Properties predicted by machine learning (not first-principles results)

Crystal & Symmetry & Theory & Effective hole mass [m_0] \\
\hline
V2P2O7 & C2/m & ML-r2SCAN+U & 21.6 \\
LuPPbS3 & Cmcm & ML-r2SCAN & 0.81 \\
CaK2PaS4 & P2/m & ML-r2SCAN+rVV10 & 17.2 \\
Co2(OH)3Cl & C2/m & ML-r2SCAN+U & 5.9 \\